Estimated by a model fitted to DFT

{"compound": "Pm-3m TiIr3(110) on Fm-3m CaF2(111)", "method": "ML-estimated r²SCAN+rVV10", "remark": "this method failed a lab check: work of separation", "work of separation [J/m²]": 0.71}
{"compound": "Ni(001)/HfSi(210) interface", "method": "ML-estimated r²SCAN+rVV10", "remark": "this method has passed no lab check, and failed one on pairs that react", "work of separation [J/m²]": 4.18}
{"compound": "PdSi(101) (Pnma) on PtAl(100) (P2₁3)", "method": "ML-estimated r²SCAN+rVV10", "work of separation [J/m²]": 2.46}
{"compound": "V₂AlC(0001) (P6₃/mmc) on Pd₃S(001) (Cmcm)", "method": "ML-estimated r²SCAN+rVV10", "work of separation [J/m²]": 4.09}